None of the values below was calculated or measured; each is a machine-learned estimate of what the named method would yield. Some random noise has been added.

For the complex formed when the Cl interstitial joins a monovacancy with three Ge substituted in its first shell in Si (Fd-3m) (remark: all defects neutral), surrogate HSE06 gives the stepwise interstitial binding energy as 3.74 eV.
Using surrogate HSE06, we find that the complex binding energy (sum of the two neutral formation energies minus that of the neutral pair) for one Ga atom in place of a host Ge atom and the Pd_i defect on neighbouring sites in SiGe is 1.3 eV.
Surrogate HSE06 puts the total neutral-cluster binding energy for a complex of one vacancy and one Al and three Ga on adjoining lattice sites in silicon at 5.25 eV.
Surrogate HSE06 predicts the neutral complex binding energy for the 1NN complex of Ag on a host lattice site with an interstitial Ru atom in Si to be 1.76 eV.
For germanium with substitutional N sitting right next to the Mo_i defect, surrogate HSE06 gives the neutral-state binding energy as 3.1 eV.
